Estimated by a model fitted to DFT

When interstitial Be next to interstitial H in wurtzite AlN is calculated with ML-estimated HSE06, the binding energy (positive if they attract) (between neutral defects) is 2.22 eV.
When a complex of P in place of one S atom and Te in place of one S atom in molybdenite (MoS2) (space group P63/mmc) is calculated with ML-HSE06, the Fermi-level-dependent binding energy at the valence band's top is 0.17 eV.
When a complex of tungsten at a titanium site and interstitial carbon in anatase TiO2 (space group I41/amd) is calculated with ML-estimated HSE06, the energy lowering upon pairing, W_Ti(+1) + C_i(0) → W_Ti–C_i(+1) is 0.61 eV.
We ran ML-predicted HSE06 on a nearest-neighbor pair of a Cr_i interstitial and substitutional Ta on the W sublattice in bulk 2H-WSe2 and found that its energy gain upon Ta_W(-1) + Cr_i(+2) → Ta_W–Cr_i(+1) is 1 eV.